Estimated by a model fitted to DFT

formula  method  ideal work of separation [J/m2]
4H SiC(11-20)/BaSnF6(10-10)  ML-estimated r2SCAN+rVV10  2.08
Immm LiC(101) on P63mc AlN(10-10)  ML-estimated r2SCAN+rVV10  1.58